The ML-estimated E_g of Rb₂CrWSe₂O₁₂ is 2.45 electronvolts. The ML-estimated E_g of MgSi₀.₂Ti₀.₈O₃ is 4.88 electronvolts. The ML-estimated E_g of ErNb2FeSe8 [I41/amd] is 0.42 electronvolts. The ML-estimated E_g of NaP₂H₃O₇ is 7.51 electronvolts.